A fitted model's guesses for materials that may not exist

| Crystal | Symmetry | Case | Functional | Ionization potential [eV] |
|---|---|---|---|---|
| Bi3SbO7(110) | #20 | from the bulk band edges | ML-DFT-r2SCAN | 5.28 |
| GeS(102) | #62 | from the bulk band edges | ML-r2SCAN+rVV10 | 5.24 |
| ordered Ge0.75Si0.25O2(10-12) | #152 | from the bulk band edges | ML-DFT-HSE06 | 9.99 |
| Ba3Ge2B6O16(011) | #2 | from the bulk band edges | ML-DFT-HSE06 | 7.46 |